Ta₂Ga₂Si₇Ge [P3m1] / ML-r2SCAN / resistivity ρ at 300 K: 29.0 uOhm cm
amorphous Sc₀.₅Si₀.₅O₁.₇₅ / ML-r2SCAN (remark: a learned potential made the glass) / formation energy per atom: -3.26 eV per atom
C₁₂H₁₅ClY₂O₅ [P1̄] / ML-r2SCAN+rVV10 / predicted band gap: 4.07 eV
RbY2AsTe2 [P-3m1] / ML-r2SCAN+rVV10 / predicted band gap: 0.72 eV